# Properties predicted by machine learning for possibly hypothetical materials (not calculations)

Crystal	Theory	Remark	Work of adhesion (at most twice the metal's surface energy) [J/m²]
film of TiN(001) on TiC(001)	ML-r2SCAN+rVV10	this method failed a lab check	1.48